- La₂Pt₃In (space group Cm, no. 8): ML-r2SCAN imaginary dielectric function ε2 (interband only) at 1 eV 33.9
- RbAg2RhF6 (space group R-3): ML-HSE06 estimated smallest direct gap including spin–orbit coupling (SOC) 3.84 eV
- Bi2Sm3TiS8 (space group R-3m), at 300 K: ML-r2SCAN lattice thermal diffusivity (D_lat) 1.20 mm²/s
- Na₃Ga₂F₉ (space group P6₃/mmc, no. 194): ML-r2SCAN shear wave velocity 2.33 km s⁻¹
- PtZn₈Ga₂ (space group C2/m, no. 12): ML-r2SCAN (remark: probably metallic, and in good metals electrons carry most of the heat) minimum lattice thermal conductivity 0.710 W/mK
- Hf₃O₃N₂ (space group Cmc2₁, no. 36): ML-r2SCAN hole mass parallel to the c-axis 2.00 m_0
- Ti₂AlB₂N₂ (space group R-3m, no. 166): ML-r2SCAN reflectance at the dip minimum 40.6 %
- Tl₃CdCl₅ (space group C2/m, no. 12): ML-r²SCAN+rVV10 shifted to the HSE06 gap photon energy at which the direct absorption coefficient reaches 1 μm⁻¹ 3.95 eV